Mn5Cr(PO4)6 (P1)
functional: ML-r2SCAN+U
effective mass of electrons: 1.61 m_e

K4Ti4OBr12 (Cm)
functional: ML-r2SCAN+U+rVV10
effective mass of electrons: 15.9 m_e

AgRbBeBr4 (Fddd)
functional: ML-r2SCAN+rVV10
effective mass of electrons: 0.37 m_e

NaAg2PuCl6 (R-3)
functional: ML-r2SCAN+rVV10
effective mass of electrons: 26.6 m_e